Machine-learning estimates for possibly hypothetical materials (not calculations)

| compound | space group | system | theory | remark | result |
|---|---|---|---|---|---|
| SrAg5Ge2 | Immm | (103) surface | ML-LDA | - | E_vac − EF 4.2 eV |
| ScSbO4 | C2/m | at 300 K | ML-r2SCAN | - | isotope-pure lattice thermal conductivity (LTC) 19 W/(m·K) |
| amorphous Hf51Al49 oxide | - | - | ML-r2SCAN | a learned potential made the glass | DC dielectric constant 14 |
| largely disordered AlPd on amorphous HfO2 | - | - | ML-r2SCAN | a learned potential made the glass; this method failed a lab check | effective work function (EWF) 3.8 eV |
| C8H6Cl2O2 | P-1 | - | ML-HSEsol | - | predicted energy gap 4.3 eV |
| PtSnTi | F-43m, No. 216 | - | ML-r2SCAN | - | effective mass of electrons 1.0 m_e |
| Cu2P3PdSi3 | P-31m, No. 162 | - | ML-r²SCAN+rVV10 | - | shear modulus G 47 GPa |
| thallium(I) trithiocarbonate | C2/c, No. 15 | - | ML-HSE06 | - | high-frequency dielectric constant 6.7 |
| Cr(110) bonded to HfGeO4(112) (scheelite type) | - | - | ML-r²SCAN+rVV10 with HSE06 band edges | - | Schottky barrier to the conduction band 2.2 eV |
| IO2S2Sn5 | Immm, No. 71 | - | ML-r²SCAN+rVV10 | - | predicted energy gap 0.0 eV |
| Ag2ZnIn | Pmmn | - | ML-r2SCAN | - | electron-phonon resistivity at 300 K 8 μΩ-cm |
| fcc Co(111)/SnO2(100), lattice match 2 | - | - | ML-r²SCAN+rVV10 | this method failed a lab check | interface separation energy 2.1 J m-2 |